Compound & Symmetry & Theory & ω$_{p}$ [eV] \\
\hline
MoNi$_{14}$Cu & P4/mmm, #123 & ML-r²SCAN & 3.14 \\